a film of Ba(110) on ZrC(001) (rock salt structure) was studied in ML-r²SCAN+rVV10 (remark: this method failed a lab check), where its work of separation equals 1.16 J/m².

W(110) on ThO2(110) (fluorite structure) was studied in ML-r²SCAN+rVV10 (remark: this method failed a lab check), where its work of separation equals 1.48 J/m².

a film of Cu3Au(111) on BaO(001) (rock salt structure) was studied in ML-r²SCAN+rVV10 (remark: this method failed a lab check), where its work of separation equals 0.83 J/m².

a film of Ni(001) on LaOBr(001) (matlockite structure) was studied in ML-r²SCAN+rVV10 (remark: this method failed a lab check), where its work of separation equals 0.66 J/m².

Sn(100) on NaCl(110) (rock salt structure) was studied in ML-r²SCAN+rVV10 (remark: this method failed a lab check), where its work of separation equals 0.30 J/m².

TiN(001) on LaOBr(001) (matlockite structure) was studied in ML-r²SCAN+rVV10 (remark: this method failed a lab check), where its work of separation equals 0.32 J/m².

Within ML-r²SCAN+rVV10, a film of Pd(111) on N-terminated TaN(0001) (tungsten carbide structure) (remark: this method failed a lab check) is found to have a work of separation of 2.79 J/m².

Within ML-r²SCAN+rVV10, CoAl(110) on VN(110) (rock salt structure) (remark: this method failed a lab check) is found to have a work of separation of 3.41 J/m².